Estimates, from a fitted model

Answer: the room-temperature ML-estimated bulk modulus of AgV3Se2O12 is 64 GPa.
Sn0.03Ca0.97O? ML-estimated fundamental band gap is 7.19 electronvolts.
NaZr2NbO6 features an ML-estimated band-gap energy of 2.17 eV.
Nominal ML-estimated lattice parameter c of TeB2Fe3 (P6/mmm): 3.36 Å
Q: What is the ML-estimated atomic volume of Cd2Sr5P5F?
A: 24 Å³ per atom.
IIRC the ML-estimated bulk modulus of Sc8Br3N is around 71 GPa.
IIRC the ML-estimated highest zone-centre phonon frequency of AsH4BrO4 is around 75.1 THz.
Furthermore, WCsO3 (P6_3mc, hexagonal) exhibits an ML-estimated a-axis lattice constant of 3.099 ångströms.
Sample: ScNa2GaTe4. Known ML-estimated lattice thermal conductivity: 2.76 W/(m K).
material=MgGd2O4 (space group I4/mmm, tetragonal), property=ML-estimated high-frequency dielectric constant, value=3.9
SiBi possesses an ML-estimated band gap of 0.24 eV.
Typical value at room temperature, ML-estimated energy gap of MoCaS4: 1.94 electron volts